Surrogate-model predictions

InGaZnO4 (IGZO) (space group #10), Be–Hf complex (Be_i–Hf_In), ordered alloy structure / ML-estimated DFT-HSE06 / association energy for E_F = E_v + E_g/2 (positive if bound): -0.54 eV
β-Ga2O3 (space group C2/m), Se on O's site next to interstitial F / surrogate DFT-HSE06 / association energy for Se_O (q = +2) + F_i (q = -1) → (Se_O-F_i) (q = +1) (positive if bound): 1.77 eV
α-alumina (space group #167), Cr–C complex (Cr_i–C_O) / ML-predicted DFT-HSE06 / association energy for C_O (q = +3) + Cr_i (q = +2) → (C_O-Cr_i) (q = +5) (positive if bound): -0.89 eV
HfO2 (space group Pca21), W on Hf's site next to a vacancy of O / ML-estimated DFT-HSE06 / association energy for W_Hf (q = +2) + V_O (q = +2) → (W_Hf-V_O) (q = +4) (positive if bound): -0.22 eV
zinc-blende aluminum arsenide (space group #216), Na–Te complex (Na_i–Te_As) / surrogate DFT-HSE06 / association energy for Te_As (q = +1) + Na_i (q = +1) → (Te_As-Na_i) (q = +2) (positive if bound): -0.38 eV
wurtzite aluminum nitride (space group #186), W–Re complex (WAl–ReAl) / ML-DFT-HSE06 / association energy for Re_Al (q = +1) + W_Al (q = +2) → (Re_Al-W_Al) (q = +3) (positive if bound): -0.59 eV
ordered Hf0.5Zr0.5O2 (space group #7), vacancy–Li complex (VHf–LiHf), ordered alloy structure / surrogate DFT-HSE06 / association energy for Li_Hf (q = -1) + V_Hf (q = 0) → (Li_Hf-V_Hf) (q = -1) (positive if bound): 1.53 eV
zinc-blende GaP (space group F-43m), Cd on Ga's site next to interstitial Co / ML-predicted DFT-HSE06 / association energy for neutral defects (positive if bound): 2.42 eV
3C-silicon carbide (space group #216), Na–In complex (Na_i–In_Si) / estimated DFT-HSE06 / association energy for E_F = E_v + E_g/2 (positive if bound): 0.69 eV
zinc-blende indium phosphide, O–Cl complex (OP–ClP) / ML-DFT-HSE06 / association energy for Cl_P (q = 0) + O_P (q = 0) → (Cl_P-O_P) (q = 0) (positive if bound): 0.52 eV
rutile GeO2 (space group P42/mnm), As on Ge's site next to W on Ge's site / surrogate DFT-HSE06 / association energy for As_Ge (q = +1) + W_Ge (q = 0) → (As_Ge-W_Ge) (q = +1) (positive if bound): 0.46 eV
diamond cubic silicon, Cu–Se complex (Cu_i–Se_Si) / surrogate DFT-HSE06 / association energy for Se_Si (q = 0) + Cu_i (q = 0) → (Se_Si-Cu_i) (q = 0) (positive if bound): 0.78 eV
wurtzite zinc oxide (space group #186), Fe–F complex (FeZn–FO) / ML-DFT-HSE06 / association energy for F_O (q = +1) + Fe_Zn (q = 0) → (F_O-Fe_Zn) (q = +1) (positive if bound): 0.08 eV
alpha-quartz silica, N–B complex (N_i–B_Si) / estimated DFT-HSE06 / association energy for n-type limit, E_F = E_c (positive if bound): -1.04 eV
β-Si3N4 (space group P63/m), B on Si's site next to Sb on Si's site / ML-predicted DFT-HSE06 / association energy for B_Si (q = 0) + Sb_Si (q = +1) → (B_Si-Sb_Si) (q = +1) (positive if bound): 0.31 eV
cubic zinc selenide, Sn–N complex (SnZn–NSe) / surrogate DFT-HSE06 / association energy for p-type limit, E_F = E_v (positive if bound): 1.26 eV